the tetragonal CuAu (110)/monoclinic Ba$_{2}$TiO$_{4}$ (010) interface was studied in ML-r²SCAN+rVV10 (remark: this method failed a lab check), where its separation work equals 0.8 J/m².

Within ML-r²SCAN+rVV10, the cubic YPt$_{3}$ (100)/cubic GaP (110) interface (remark: this method failed a lab check) is found to have a separation work of 2.9 J/m².

Within ML-r²SCAN+rVV10, the tetragonal MgF$_{2}$ (100)/rhombohedral GaGeTe (0001) interface, coincidence cell 2 (remark: this method failed a lab check) is found to have a separation work of 0.2 J/m².

Within ML-r²SCAN+rVV10, R-3m Y2C(0001) on P63/mmc Ti2AlN(0001), fit 2 (remark: this method failed a lab check) is found to have a separation work of 3.0 J/m².

P42/m La2Pd2O5(110) on Fm-3m GeTe(100) was studied in ML-r²SCAN+rVV10 (remark: this method failed a lab check), where its separation work equals 1.1 J/m².

Within ML-r²SCAN+rVV10, the cubic KF (100)/rhombohedral MgB$_{9}$N (0001) interface (remark: this method failed a lab check) is found to have a separation work of 0.5 J/m².

the cubic Na (110)/rhombohedral Ti$_{5}$Al$_{2}$C$_{3}$ (0001) interface, coincidence cell 2 was studied in ML-r²SCAN+rVV10 (remark: this method failed a lab check), where its separation work equals 1.4 J/m².

Within ML-r²SCAN+rVV10, I4mm BaSrTi2O6(110) [perovskite (100)] on Cmcm CaSO4(100) (remark: this method failed a lab check) is found to have a separation work of 0.7 J/m².

the cubic ScAl$_{3}$ (110)/hexagonal TiB$_{2}$ (10$\bar{1}$1) interface was studied in ML-r²SCAN+rVV10 (remark: this method failed a lab check), where its separation work equals 2.9 J/m².

the cubic NbIr$_{3}$ (100)/cubic TiC (100) interface was studied in ML-r²SCAN+rVV10 (remark: this method failed a lab check), where its separation work equals 4.1 J/m².

the cubic TbMg (110)/cubic Na$_{2}$Te (110) interface was studied in ML-r²SCAN+rVV10 (remark: this method failed a lab check), where its separation work equals 0.8 J/m².

the hexagonal Ti$_{3}$AlC$_{2}$ (0001)/cubic CrN (100) interface was studied in ML-r²SCAN+rVV10 (remark: this method failed a lab check), where its separation work equals 3.7 J/m².

Within ML-r²SCAN+rVV10, the cubic Li$_{2}$O (111)/tetragonal LuVO$_{4}$ (110) interface (remark: this method failed a lab check) is found to have a separation work of 0.6 J/m².

Within ML-r²SCAN+rVV10, the cubic Pt (111)/tetragonal InGaSb$_{2}$ (100) [zincblende (110)] interface (remark: this method failed a lab check) is found to have a separation work of 2.5 J/m².

Within ML-r²SCAN+rVV10, the trigonal Mg$_{3}$Nb$_{6}$O$_{11}$ (01$\bar{1}$2)/tetragonal HfO$_{2}$ (001) interface (remark: this method failed a lab check) is found to have a separation work of 2.1 J/m².

Within ML-r²SCAN+rVV10, the orthorhombic TaB (010)/cubic BAs (111)B interface (remark: this method failed a lab check) is found to have a separation work of 4.2 J/m².